Calculated results with some random noise added

When a W–Ca defect pair (WHf–CaHf) in monoclinic hafnia is calculated with approximate HSE06, the E_bind (Ca(Hf) (q = -2) + W(Hf) (q = 0) → (Ca(Hf)–W(Hf)) (q = -2), energy released on pairing) is 0.14 eV.
We ran approximate HSE06 on the complex formed by vanadium on the Si site and Ga on the Si site in 4H-silicon carbide and found that its E_bind (neutral pair from neutral constituents, energy released on pairing) is 1.63 eV.